Approximate values from a learned model for materials that may not exist:

[an ML model of the study of a defect (r2SCAN, against HSE06's band edges)] MgTaCdGaO6 (Aea2, No. 41), V_O (remark: further charges may be stable): defect's formation energy in mid-gap, under the growth that favours it = 0.47 eV
[ML-r2SCAN+rVV10 with HSE06 band edges] Ba2YGaTe5 (Cmc21, No. 36), Tm_Y, in the growth that favours it most (remark: further charges may be stable): formation energy with Fermi level in mid gap = 0.02 eV
[ML-r2SCAN+rVV10 with HSE06 band edges] SrCd3S4 (I-42m), interstitial S, in the growth that favours it most (remark: further charges may be stable): formation energy with Fermi level in mid gap = 1.00 eV
[ML-r2SCAN with HSE06 band edges] BaAl2(P2O7)2 (P-1, No. 2), Mg_Al, in the growth that favours it most (remark: further charges may be stable): formation energy with Fermi level in mid gap = -0.46 eV
[ML-r2SCAN with HSE06 band edges] NaCuHfSeS2 (Pc, No. 7), vanadium incorporated on the Na sublattice, in the growth that favours it most (remark: further charges may be stable): formation energy with Fermi level in mid gap = 1.24 eV
[ML-r2SCAN with HSE06 band edges] HfTi3O8 (P1), interstitial Ti, in the growth that favours it most (remark: further charges may be stable): formation energy with Fermi level in mid gap = -2.14 eV
[ML-r2SCAN+rVV10 with HSE06 band edges] Ca3In2P4 (Pnnm, No. 58), Y_Ca, in the growth that favours it most (remark: further charges may be stable): formation energy with Fermi level in mid gap = 0.43 eV
[ML-r2SCAN+rVV10 with HSE06 band edges] Ge8Te7Se (R3m, No. 160), I_Te, in the growth that favours it most (remark: further charges may be stable): formation energy with Fermi level in mid gap = 1.48 eV
[an ML model of the study of a defect (r2SCAN, against HSE06's band edges)] Ge2SiN4 (R-3), Al on Si's site (remark: further charges may be stable): defect's formation energy in mid-gap, under the growth that favours it = 0.65 eV
[ML-r2SCAN with HSE06 band edges] Ag3Ni2Ge3P6 (I-43m, No. 217), V_Ag, in the growth that favours it most (remark: further charges may be stable): formation energy with Fermi level in mid gap = 0.09 eV
[ML-r2SCAN+rVV10 with HSE06 band edges] Sb2AsS2 (C2/m, No. 12), F_S, in the growth that favours it most (remark: further charges may be stable): formation energy with Fermi level in mid gap = 0.57 eV
[ML-r2SCAN+rVV10 with HSE06 band edges] Ag3NbTe4 (P-43m), W on Nb's site, in the growth that favours it most (remark: further charges may be stable): formation energy with Fermi level in mid gap = 1.27 eV